ordered In1.5Al0.5Cl3 (Cmc21)
functional: ML-r²SCAN + SOC
r2SCAN gap with SOC: 2.94 eV

Na3AsS3 (sodium thioarsenite) (Pna21)
functional: ML-r²SCAN + SOC
r2SCAN gap with SOC: 2.65 eV

ordered KSbSe0.5S1.5 (P1)
functional: ML-r²SCAN + SOC
r2SCAN gap with SOC: 1.57 eV

Br2Cl2Ti (R3m)
functional: ML-r²SCAN + SOC
r2SCAN gap with SOC: 1.82 eV

BaV2CdSb2O12 (P42/mnm)
functional: ML-r²SCAN + SOC
r2SCAN gap with SOC: 2.11 eV

Br7Cd3ClGdH (C2/c)
functional: ML-r²SCAN + SOC
r2SCAN gap with SOC: 3.26 eV

Sr2TlAuO4 (P-1)
functional: ML-r²SCAN + SOC
r2SCAN gap with SOC: 1.75 eV

LiLa2RuO6 (P21/c)
functional: ML-r²SCAN + SOC
r2SCAN gap with SOC: 1.31 eV

Al3As5CdPb (P1)
functional: ML-r²SCAN + SOC
r2SCAN gap with SOC: 0.72 eV

OSe4Sr5 (I4)
functional: ML-r²SCAN + SOC
r2SCAN gap with SOC: 2.79 eV

Ga3Li3S5Si5Te12 (I-4)
functional: ML-r²SCAN + SOC
r2SCAN gap with SOC: 1.59 eV

Ba3Cr6Cs2O24Rb4 (P-1)
functional: ML-r²SCAN + SOC
r2SCAN gap with SOC: 3.12 eV

CuF6LiNa2 (P31c)
functional: ML-r²SCAN + SOC
r2SCAN gap with SOC: 2.22 eV

AgCd2RbSiTe5 (P-1)
functional: ML-r²SCAN + SOC
r2SCAN gap with SOC: 1.33 eV

Br4FrK3 (Cmmm)
functional: ML-r²SCAN + SOC
r2SCAN gap with SOC: 4.65 eV

ordered Cs1.5K1.5NiPS6 (C2/c)
functional: ML-r²SCAN + SOC
r2SCAN gap with SOC: 1.28 eV

CaNiO6SrTe (C2)
functional: ML-r²SCAN + SOC
r2SCAN gap with SOC: 2.64 eV

AlS (aluminum monosulfide) (P-3m1)
functional: ML-r²SCAN + SOC
r2SCAN gap with SOC: 1.81 eV

Cs3AgS2 (R-3c)
functional: ML-r²SCAN + SOC
r2SCAN gap with SOC: 2.48 eV

MgSb2SrZn (P3m1)
functional: ML-r²SCAN + SOC
r2SCAN gap with SOC: 0.39 eV

ordered LiGaTe1.5Se0.5 (C2)
functional: ML-r²SCAN + SOC
r2SCAN gap with SOC: 1.96 eV

ordered Cs0.75K2.25NbSeO3 (P-1)
functional: ML-r²SCAN + SOC
r2SCAN gap with SOC: 3.17 eV

MoO8P2 (Cmm2)
functional: ML-r²SCAN + SOC
r2SCAN gap with SOC: 1.79 eV

Cl6InNaRb2 (P21/c)
functional: ML-r²SCAN + SOC
r2SCAN gap with SOC: 4.20 eV